Learned estimates of DFT results for materials that may not exist (not calculations)

When a stack of two CdC₄N₂H₄Cl₂ monolayers is calculated with ML-r²SCAN+rVV10 (remark: this method failed a lab check), the work of separation W_sep is 0.323 J/m^2. When bilayer CrO(OAg)2 is calculated with ML-r²SCAN+rVV10 (remark: this method failed a lab check), the work of separation W_sep is 0.465 J/m^2. We ran ML-r²SCAN+rVV10 on a stack of two SnI₄O₁₂ monolayers (remark: this method failed a lab check) and found that its work of separation W_sep is 0.732 J/m^2. We ran ML-r²SCAN+rVV10 on a stack of two NaInI₄O₁₂ monolayers (remark: this method failed a lab check) and found that its work of separation W_sep is 0.756 J/m^2. When a stack of two AlS monolayers is calculated with ML-r²SCAN+rVV10 (remark: this method failed a lab check), the work of separation W_sep is 0.225 J/m^2. We ran ML-r²SCAN+rVV10 on bilayer CoNiTe4 (remark: this method failed a lab check) and found that its work of separation W_sep is 0.713 J/m^2. When a stack of two Nb₂PtS₆ monolayers is calculated with ML-r²SCAN+rVV10 (remark: this method failed a lab check), the work of separation W_sep is 0.352 J/m^2. When bilayer TaTe2 is calculated with ML-r²SCAN+rVV10 (remark: this method failed a lab check), the work of separation W_sep is 0.413 J/m^2. We ran ML-r²SCAN+rVV10 on bilayer YTe2Se (remark: this method failed a lab check) and found that its work of separation W_sep is 0.387 J/m^2. We ran ML-r²SCAN+rVV10 on a stack of two CaCl₂O₄ monolayers (remark: this method failed a lab check) and found that its work of separation W_sep is 0.309 J/m^2. We ran ML-r²SCAN+rVV10 on a stack of two GaS₃ monolayers (remark: this method failed a lab check) and found that its work of separation W_sep is 0.277 J/m^2. When a stack of two In₂S monolayers is calculated with ML-r²SCAN+rVV10 (remark: this method failed a lab check), the work of separation W_sep is 0.403 J/m^2.